Rough figures, taken from calculations and perturbed at random

Within approximate HSE06 hybrid DFT, silicon interstitial migration in calcium difluoride (CaF2) (Fm-3m) (fluorite-type, q = +4) (remark: 8 of the search's elastic bands or relaxations gave no result, which could hide a lower path; r2SCAN's barrier changed by -0.53 eV from the smaller supercell to the larger, so it may not be converged in the cell's size; Not every hop of the path was converged in the final supercell; The lowest form's or the saddle's largest moves, in the smaller cell and then in HSE06, add up to over 0.8 Å, so HSE06's value is less sure) is found to have a 3D migration energy barrier Em of 1.76 eV. Within approximate HSE06 hybrid DFT, Ga migration by the vacancy mechanism in Al2O3 (R-3c) (corundum, on Al's site, paired with a vacancy of Al, charge -3) is found to have a 3D migration energy barrier Em of 2.15 eV. Helium interstitial migration in indium monophosphide (InP) (F-43m) (zinc-blende, q = 0) was studied in approximate HSE06 hybrid DFT, where its 3D migration energy barrier Em equals 0.67 eV. Within approximate HSE06 hybrid DFT, vacancy-mediated sulfur diffusion on the arsenic sublattice in gallium monoarsenide (GaAs) (F-43m) (zinc-blende, q = +2) (remark: The guest and the vacancy have formal charges of one sign, so they may repel, and be kept together only by the definition) is found to have a 3D migration energy barrier Em of 2.32 eV. Nickel interstitial migration in yttrium sesquioxide (Y2O3) (Ia-3) (bixbyite, q = +2, unpaired electrons: 2) was studied in approximate HSE06 hybrid DFT, where its 3D migration energy barrier Em equals 1.56 eV. Within approximate HSE06 hybrid DFT, lanthanum interstitial migration in zinc monosulfide (ZnS) (F-43m) (zinc-blende, q = +3) is found to have a 3D migration energy barrier Em of 1.21 eV. Y migration by the vacancy mechanism in Sc2O3 (Ia-3) (bixbyite, on Sc's site, paired with a vacancy of Sc, charge -3) was studied in approximate r2SCAN meta-GGA, where its migration energy barrier along the [1 1 -1] direction equals 2.39 eV. Within approximate r2SCAN meta-GGA, tantalum interstitial migration in germanium(IV) oxide (GeO2) (P3121) (α-quartz, q = +2, unpaired electrons: 1) (remark: In r2SCAN a form with the displaced host atom further from the guest, or the host further rearranged, lies up to 0.3 eV below the lowest compact form) is found to have a migration energy barrier along the [0 0 1] direction of 1.08 eV. Magnesium interstitial migration in zirconium(IV) silicate (ZrSiO4) (I41/amd) (zircon-type, q = +2) was studied in approximate r2SCAN meta-GGA, where its migration energy barrier along the [0 0 1] direction equals 0.38 eV. Vacancy-mediated scandium diffusion on the titanium sublattice in titanium(IV) oxide (TiO2) (I41/amd) (anatase, q = -5) was studied in approximate r2SCAN meta-GGA (remark: The guest and the vacancy have formal charges of one sign, so they may repel, and be kept together only by the definition), where its E_mig within the (1 0 -1) plane equals 2.32 eV. Within approximate r2SCAN meta-GGA, fluorine interstitial migration in boron nitride (BN) (P63/mmc) (hexagonal, q = -1) is found to have an E_mig within the (0 0 1) plane of 0.01 eV. H migration by the interstitial mechanism in YOF (R-3m) (rhombohedral, charge +1) was studied in approximate HSE06 hybrid DFT, where its E_mig within the (0 0 1) plane equals 0.61 eV.